Learned estimates of DFT results (not calculations):

Y9Sb9Mo6Rh6W2 (space group P-3m1)
functional: ML-r2SCAN
spectral width of the indefinite-permittivity range: 0.000 eV

La6CdIn3AgIr (space group P-3m1)
functional: ML-r2SCAN
spectral width of the indefinite-permittivity range: 0.000 eV

Al2PdMn3 (space group R-3m)
functional: ML-r2SCAN
spectral width of the indefinite-permittivity range: 0.000 eV

Y5Au4Al (space group P4/mmm)
functional: ML-r2SCAN
spectral width of the indefinite-permittivity range: 0.000 eV

ZrRu2IrB (space group P4/mmm)
functional: ML-r2SCAN
spectral width of the indefinite-permittivity range: 0.000 eV

MgHf2Si6 (space group Pca21)
functional: ML-r2SCAN
spectral width of the indefinite-permittivity range: 0.000 eV

SrZnBi24Sb3 (space group Pmn21)
functional: ML-r2SCAN+rVV10
spectral width of the indefinite-permittivity range: 0.000 eV

ScPt2Cu2 (space group I4/mmm)
functional: ML-r2SCAN
spectral width of the indefinite-permittivity range: 0.000 eV

Y5InGa6Ag4Pt (space group Pm)
functional: ML-r2SCAN
spectral width of the indefinite-permittivity range: 0.000 eV

Ti4WRu5 (space group P4/mmm)
functional: ML-r2SCAN
spectral width of the indefinite-permittivity range: 0.000 eV

BaPdSiSn2 (space group Imm2)
functional: ML-r2SCAN
spectral width of the indefinite-permittivity range: 0.000 eV

ZrPt9Zn2 (space group P4/mmm)
functional: ML-r2SCAN
spectral width of the indefinite-permittivity range: 0.000 eV

Sr4AgAl3 (space group P4/mmm)
functional: ML-r2SCAN
spectral width of the indefinite-permittivity range: 0.000 eV

MgZr10Ag8Au (space group P4/mmm)
functional: ML-r2SCAN
spectral width of the indefinite-permittivity range: 0.000 eV

Zr3RuNi (space group Cmcm)
functional: ML-r2SCAN
spectral width of the indefinite-permittivity range: 0.000 eV

NiTe4Pt2Rh (space group P-1)
functional: ML-r2SCAN
spectral width of the indefinite-permittivity range: 0.000 eV